According to ML-r2SCAN meta-GGA, the Pd2Ga/InGaP2 (001) interface has an interfacial energy per unit area (γ_int) of 0.8 J m⁻².
At the ML-r2SCAN meta-GGA level, the W5Si3/InGaP2 (001) interface shows an interfacial energy per unit area (γ_int) of 1.2 J m⁻².
According to ML-r2SCAN meta-GGA, the ScB12/AlN (000-1) interface has an interfacial energy per unit area (γ_int) of 1.8 J m⁻².
According to ML-r2SCAN meta-GGA, the VRh3/α-Ga2O3 (0001) interface has an interfacial energy per unit area (γ_int) of 1.6 J m⁻².
At the ML-r2SCAN meta-GGA level, the PdIn/diamond (111) interface shows an interfacial energy per unit area (γ_int) of 4.1 J m⁻².
According to ML-r2SCAN meta-GGA, the Rh/diamond (110) interface has an interfacial energy per unit area (γ_int) of 3.8 J m⁻².
According to ML-r2SCAN meta-GGA, the V2C/BP (001) interface has an interfacial energy per unit area (γ_int) of 1.8 J m⁻².
According to ML-r2SCAN meta-GGA, the Be2Fe/6H-SiC (0001) interface has an interfacial energy per unit area (γ_int) of 2.7 J m⁻².
According to ML-r2SCAN meta-GGA, the TaPt3/AlGaN2 (10-10) interface has an interfacial energy per unit area (γ_int) of 1.8 J m⁻².
At the ML-r2SCAN meta-GGA level, the Sm/c-BN (001) interface shows an interfacial energy per unit area (γ_int) of 1.5 J m⁻².
At the ML-r2SCAN meta-GGA level, the ZrB2/CdZnTe2 (001) interface shows an interfacial energy per unit area (γ_int) of 1.6 J m⁻².
According to ML-r2SCAN meta-GGA, Pd2Ge on AlGaAs2(001) has an interfacial energy per unit area (γ_int) of 0.9 J m⁻².